Estimated by a model fitted to DFT

We ran ML-predicted r²SCAN+rVV10 on a NbSe$_{2}$ (0001)/CdZnTe$_{2}$ (100) [zincblende (110)] junction (remark: this method failed a lab check: work of separation) and found that its work of separation is 0.3 J/m². We ran ML-predicted r²SCAN+rVV10 on P-3m1 Ta2C(0001) on P21/c LaTaO4(100) (remark: this method failed a lab check: work of separation) and found that its work of separation is 1.6 J/m². When a RuB$_{2}$ (001)/WB (001) junction is calculated with ML-predicted r²SCAN+rVV10, the work of separation is 3.6 J/m². When a HfB$_{2}$ (0001)/ZnF$_{2}$ (101) junction is calculated with ML-predicted r²SCAN+rVV10 (remark: this method failed a lab check: work of separation), the work of separation is 2.9 J/m². When K (110) on top of WSi$_{2}$ (110) (molybdenum disilicide structure) is calculated with ML-predicted r²SCAN+rVV10 (remark: this method has passed no lab check, and failed one on pairs that react), the work of separation is 1 J/m². When a Ti$_{2}$AlC (0001)/Si (111) junction is calculated with ML-predicted r²SCAN+rVV10 (remark: this method failed a lab check: work of separation), the work of separation is 4 J/m². When P63/mmc MnBi(10-10) on C2/c Cu6Sn5(001) is calculated with ML-predicted r²SCAN+rVV10, the work of separation is 1.5 J/m². When a Nb (110)/Ag$_{2}$SiO$_{3}$ (010) junction is calculated with ML-predicted r²SCAN+rVV10 (remark: this method failed a lab check: work of separation), the work of separation is 3.4 J/m². When a TmIn$_{3}$ (111)/SnSe$_{2}$ (0001) junction is calculated with ML-predicted r²SCAN+rVV10 (remark: this method failed a lab check: work of separation), the work of separation is 1.1 J/m². We ran ML-predicted r²SCAN+rVV10 on a Nb$_{3}$Ge (110)/cubic ZnS (110) junction (remark: this method failed a lab check: work of separation) and found that its work of separation is 2.5 J/m². When a Sb$_{2}$Te (0001)/Cu (110) junction is calculated with ML-predicted r²SCAN+rVV10, the work of separation is 1.5 J/m². We ran ML-predicted r²SCAN+rVV10 on a Fe$_{2}$B (211)/Sm$_{2}$O$_{2}$Te (101) junction (remark: this method failed a lab check: work of separation) and found that its work of separation is 1.5 J/m².